# Properties predicted by machine learning for known or invented materials (not first-principles results)

With ML-r²SCAN, we obtain for amorphous Al81Ta6Si7Sc6 oxide (remark: a learned potential made the glass) an εs of 9.3.

Calculations on amorphous Al64Y24Ti12 oxide with ML-r²SCAN (remark: a learned potential made the glass) yield an εs of 12.8.

Calculations on glassy (SiO₂)₀.₇₀₁(Ta₂O₅)₀.₂₀₈(Y₂O₃)₀.₀₉₁ with ML-r²SCAN (remark: a learned potential made the glass) yield an εs of 8.7.

With ML-r²SCAN, we obtain for glassy (In₂O₃)₀.₄₆₃(Ga₂O₃)₀.₁₉(WO₃)₀.₂₄₈(SiO₂)₀.₀₉₉ (remark: a learned potential made the glass) an εs of 14.2.

Calculations on glassy Si₄₂C₃₅H₂₃ (density 2.415 g/cm³) with ML-r²SCAN (remark: a learned potential made the glass) yield an εs of 9.4.

Calculations on glassy (ZnO)₀.₆₉(SnO₂)₀.₁₆(HfO₂)₀.₁₅ with ML-r²SCAN (remark: a learned potential made the glass) yield an εs of 15.0.

Calculations on glassy In₂O₃–SnO₂ (62.6 mol% In₂O₃, 37.4 mol% SnO₂) with ML-r²SCAN (remark: a learned potential made the glass) yield an εs of 15.9.

Calculations on glassy (Ta₂O₅)₀.₄₅₇(SiO₂)₀.₄₅(Al₂O₃)₀.₀₉₃ with ML-r²SCAN (remark: a learned potential made the glass) yield an εs of 10.6.

With ML-r²SCAN, we obtain for glassy Zn₆₆Sb₁₁S₂₃ (at.%) (remark: a learned potential made the glass) an εs of 18.2.

Calculations on glassy SrO₀.₇₄N₀.₁₇ with ML-r²SCAN (remark: a learned potential made the glass) yield an εs of 15.2.

Calculations on glassy In₇Ge₁₉Se₆₆S₈ (at.%) with ML-r²SCAN (remark: a learned potential made the glass) yield an εs of 9.2.

Calculations on glassy (TiO₂)₀.₆₀₁(Al₂O₃)₀.₁₅₆(HfO₂)₀.₂₄₃ with ML-r²SCAN (remark: a learned potential made the glass) yield an εs of 20.4.

With ML-r²SCAN, we obtain for glassy Al₂₀Zn₈S₇₂ (at.%) (remark: a learned potential made the glass) an εs of 7.5.

With ML-r²SCAN, we obtain for glassy In₁₀Ge₁₅Sb₁₁Se₆₄ (at.%) (remark: a learned potential made the glass) an εs of 14.6.

Calculations on glassy (HfO₂)₀.₇₄₂(Al₂O₃)₀.₂₅₈ with ML-r²SCAN (remark: a learned potential made the glass) yield an εs of 15.1.

Calculations on amorphous La49Ni35Pb16 oxide with ML-r²SCAN (remark: a learned potential made the glass) yield an εs of 21.3.